# Predictions of a model fitted to DFT for materials that may not exist (not calculations)

We ran ML-r2SCAN+rVV10 on bilayer TaRuTe4 (remark: this method failed a lab check) and found that its reversible work of separation per unit interface area is 0.365 J/m^2.